Calculated results with some random noise added

Q: What does approximate HSE06 give for a complex of N substituting for O and substitutional Sr on the Hf sublattice in polar orthorhombic HfO2?
A: The Fermi-level-dependent binding energy at the conduction band's bottom is -0.63 eV.

Q: What does approximate HSE06 give for a boron atom occupying a silicon site beside a boron atom occupying a carbon site in 4H-SiC?
A: The binding energy with the Fermi level at mid-gap is -0.62 eV.

Q: What does approximate HSE06 give for substitutional Ga on the Zr site immediately neighbouring the Si_Zr substitutional defect in monoclinic ZrO2 (remark: the host may rearrange around Ga_Zr–Si_Zr(+1); the host may rearrange around Ga_Zr–Si_Zr(+2))?
A: The (+2/+1) level measured from the valence band maximum is 0.38 eV.

Task: estimate the approximate HSE06 result for F on O's site next to a vacancy of O in α-quartz SiO2 (remark: F_O–v_O(+3) may not be converged).
Answer: ε(+3/+1) referenced to the valence band edge 2.04 eV

Task: estimate the approximate HSE06 result for the Hf_Al-V_O pair in θ-Al2O3 (remark: Hf_Al–v_O(+3) has rearranged away from the named sites).
Answer: binding energy for E_F pinned at the valence band's top -0.54 eV